Machine-learning estimates, not calculations

m-HfO2, Sn–Mn complex (Sn_Hf–Mn_i) | ML-predicted DFT-HSE06 | binding energy (positive if they attract) (Sn_Hf(0) + Mn_i(+3) → Sn_Hf–Mn_i(+3)): 0.34 eV
4H-SiC [P6_3mc, #186], Ga incorporated on the Si sublattice adjacent to vanadium incorporated on the C sublattice | ML-estimated DFT-HSE06 | binding energy (positive if they attract) (between neutral defects): 2.69 eV
alpha-Al2O3 [R-3c, #167], Fe–F complex (Fe_Al–F_i) | ML-estimated DFT-HSE06 (remark: shallow levels aren't counted) | transition level above valence band (0/-1): 2.13 eV